Estimates, from a fitted model

# ML-estimated melting temperature T_m [K]; ML-estimated thermal conductivity [W/(m K)]
Al8S9: 1292 10.0
Ca0.68Sr0.32F2: 1558 4.02
PtRe2: 2693 48.3
Ni2Se: 1171 11.6
Se4SrTl2: 886 0.50
K3HfSn3F13: 758 0.76
K5Fe2BiAs2O12: 1142 1.68
BaGd2O4 (space group Pnma): 2303 1.81
bromine monofluoride: 250 1.32
Hf0.7Ta0.3C0.94: 3964 30.9
CuN4Na: 559 2.92
BBr6Rb3: 630 0.400
Ga4MnSe7: 1247 1.82
Re0.53Mo0.47 (space group Im-3m): 2811 33.4
Ge2Pb: 682 5.1
Fe2In3Pt4Sb2: 1154 7.3
WO2.6F0.4: 1526 5.5
K3S6Yb: 955 1.49
PtSiW: 1892 8.1
GaNa: 739 6.8
RbTb9Cd5Se19: 1623 1.52
MnGaAlSe4: 1306 2.20
Cl12HgN2: 288 0.87
Cr2F9Rb3: 1209 1.55